Surrogate-model predictions for known or invented materials.

1. ScSiTe (P4/nmm, no. 129), (001) facet: ML-r2SCAN specific surface energy 0.16 J m⁻²